Estimated by a model fitted to DFT

| formula | space group | case | theory | E$_{bind}$ for Ag$_{Hf}$′′ + Al$_{Hf}$′ → (Ag$_{Hf}$-Al$_{Hf}$)′′′ (positive means attraction) [eV] |
|---|---|---|---|---|
| monoclinic HfO2 | P21/c | Ag on Hf's site next to Al on Hf's site | ML-predicted HSE06 | 0.35 |